Sb4Te3 [R-3m], (11-23) surface
functional: ML-r2SCAN+rVV10
WF: 4.35 eV

film of AgCuS (110) on BaNb2O6 (021)
functional: ML-r2SCAN+rVV10 with HSE06 band edges
valence band offset (AgCuS relative to BaNb2O6): 3.42 eV

Nb3Se4O2 [C2/m, monoclinic]
functional: ML-r2SCAN+rVV10, quasi-harmonic to first order
αV/3 at 300 K (r2SCAN): 12.2 ×10⁻⁶ K⁻¹

Ag3MgF7 [C2/m, monoclinic]
functional: ML-r2SCAN
predicted energy band gap: 0.27 eV

CaAl2 on BeTe(001)
functional: ML-r2SCAN with HSE06 band edges
remark: this method failed a lab check
n-type Schottky barrier: 1.24 eV

Hf3MnNi12 [Pm, monoclinic]
functional: ML-r2SCAN
K0: 192 GPa

InP (001) with a TiCu overlayer
functional: ML-r2SCAN with HSE06 band edges
remark: this method failed a lab check
n-type Schottky barrier: 0.26 eV

amorphous B80H10O5Si5 at 2.310 g/cm³
functional: ML-r2SCAN+rVV10
remark: a learned potential made the glass
E-modulus: 276 GPa

Ga4CrRh3 [P4/mmm, tetragonal]
functional: ML-r2SCAN
plasma frequency ωp: 3.62 eV

amorphous Cu63Sr37 oxide
functional: ML-r2SCAN
remark: a learned potential made the glass
low-frequency dielectric constant: 12.8

F in Pt at 900 K
functional: ML-r2SCAN
intergranular segregation free energy: -0.57 eV

Ge6H8CuIN2 [P21/c]
functional: ML-r2SCAN+rVV10
effective mass of electrons: 0.69 m0